Rough figures, taken from calculations and perturbed at random

Compound & Space group & Case & Functional & Remark & Result \\
\hline
HfZrO4 & Pc & O vacancy adjacent to a vacant Hf site, an ordered alloy & approximate HSE06 & v_Hf–v_O(-6) may not be converged; v_Hf can rearrange into a lower defect & binding energy for v_Hf(-4) + v_O(-2) → v_Hf–v_O(-6) -0.36 eV \\
diamond cubic Si & Fd-3m & In on the Si sublattice with Se occupying one Si site as its nearest neighbour & approximate HSE06 & - & energy of the +1/0 transition below the conduction band bottom 0.55 eV \\
3C-SiC & F-43m & single Al atom replacing Si with the B_Si substitutional defect as its nearest neighbour & approximate HSE06 & - & stabilization energy of the pair in Al_Si(-1) + B_Si(0) → Al_Si–B_Si(-1) 0.8 eV \\
monoclinic ZrO2 & P21/c & Ca_Zr-Ge_Zr complex & approximate HSE06 & the host may rearrange around Ca_Zr–Ge_Zr(0); the host may rearrange around Ca_Zr(0) & binding energy (positive if they attract) (between neutral defects) 0.95 eV \\
quartz-type GeO2 & - & interstitial Ru, q = +1, unpaired electrons: 3 & approximate r2SCAN & - & energy barrier for diffusion (excluding formation) (along [0 0 1]) 0.09 eV \\
monoclinic HfO2 & - & Mg on Hf's site next to W on Hf's site & approximate HSE06 & the host may rearrange around Mg_Hf–W_Hf(+2) & energy lowering upon pairing, Mg_Hf(0) + W_Hf(+2) → Mg_Hf–W_Hf(+2) 0.68 eV \\
Ga2O3 & C2/m & interstitially diffusing F in charge state +1, β-phase & approximate r2SCAN & The lowest form's or the saddle's largest moves, in the smaller cell and then in HSE06, add up to over 0.8 Å, so HSE06's value is less sure; At the highest saddle the closed shell isn't the lowest electronic state & kinetic barrier to long-range diffusion (along [0 1 0]) 1.53 eV \\
InGaZnO4 & P2/m & Al on Ga's site next to N on O's site, an ordered alloy & approximate HSE06 & Al_Ga–N_O(+5) may not be converged; N_O(+5) may not be converged & pair binding energy for a Fermi level at the valence band's top 0.09 eV \\
zinc-blende GaSb & - & N interstitial, q = -1 & approximate r2SCAN & r2SCAN's barrier changed by -0.35 eV from the smaller supercell to the larger, so it may not be converged in the cell's size; The final single points moved r2SCAN's barrier by +0.31 eV, so it depends on the k-points, or on which electronic state a run finds & activation energy for migration (in all three dimensions) 1.1 eV \\
2H-MoS2 & P63/mmc & selenium replacing a sulfur atom beside rhenium at a molybdenum site & approximate HSE06 & the donor level of Re_Mo is probably too deep & binding energy associated with Re_Mo(0) + Se_S(0) → Re_Mo–Se_S(0) 0.69 eV \\
wurtzite GaN & - & Ge-on-Ga substitution directly beside a single Ge atom replacing Ga & approximate HSE06 & - & binding energy of the complex formed via Ge_Ga(+1) + Ge_Ga(+1) → Ge_Ga–Ge_Ga(+2) -0.25 eV \\
alpha-Al2O3 & R-3c & F on the O sublattice immediately neighbouring one C atom in place of a host Al atom & approximate HSE06 & C_Al–F_O can rearrange into a lower defect & depth of the +2/+1 level below the CBM 3.81 eV \\
zinc-blende GaAs & F-43m & one Be atom in place of a host Ga atom and an extra H atom between lattice sites side by side & approximate HSE06 & at or just beyond a band edge in HSE06 & thermodynamic 0/-2 level above the valence band 1.95 eV \\
CdTe & F-43m & 0 state of vacancy-assisted Ti on Cd sites (with V_Cd), zinc-blende & approximate HSE06 & - & hopping barrier for long-range diffusion (in all three dimensions) 1.04 eV \\
B4 ZnO & - & Ga_Zn-Li_Zn pair & approximate HSE06 & a level of Li_Zn(0) may be missing; Li_Zn probably holds its hole too weakly here & neutral-state association energy 2.59 eV \\
rhombohedral LaAlO3 & - & F_O–V_O complex in the +3 charge state & approximate HSE06 & The guest and the vacancy have formal charges of one sign, so they may repel, and be kept together only by the definition & hopping barrier for long-range diffusion (in all three dimensions) 0.34 eV \\
2H-AlN & - & B on Al's site next to Y on Al's site & approximate HSE06 & - & binding energy (positive if they attract) (B_Al(+1) + Y_Al(0) → B_Al–Y_Al(+1)) 1.17 eV \\
SiGe, ordered as zinc blende (the real alloy is random) & - & As substituting for Si paired with P on the Si site & approximate HSE06 & As_Si–P_Si(+1) can rearrange into a lower defect; As_Si–P_Si can rearrange into a lower defect & transition level for +2/+1 relative to the VBM 0.6 eV \\
hafnon, HfSiO4 & - & Si on the Hf site beside a F_O substitution & approximate HSE06 & - & ε(+2/+1) − E_V 0.4 eV \\
zircon-type ZrSiO4 & - & Y_Zr substitutional defect next to the Al-on-Si substitution & approximate HSE06 & - & 0/-1 thermodynamic level (from VBM) 0.68 eV \\
beta-Si3N4 & P63/m & Ge_Si substitutional defect as a nearest neighbour of the V_N defect & approximate HSE06 & - & energy gain upon Ge_Si(0) + v_N(+3) → Ge_Si–v_N(+3) 0.04 eV \\
α-quartz SiO2 & - & F on O's site next to S on O's site & approximate HSE06 & the host may rearrange around F_O–S_O(+2); S_O(+2) may not be converged; the host may rearrange around S_O(+2) & binding energy evaluated at the valence band's top -0.1 eV \\
BN & F-43m & interstitial Br diffusion, zinc-blende, charge +1 & approximate r2SCAN & - & migration barrier (in all three dimensions) 6.09 eV \\
Cu2O & Pn-3m & Mg_Cu-H_i pair & approximate HSE06 & the host may rearrange around Mg_Cu–H_i(0) & binding energy (positive if they attract) (Fermi level at mid-gap) 1.28 eV \\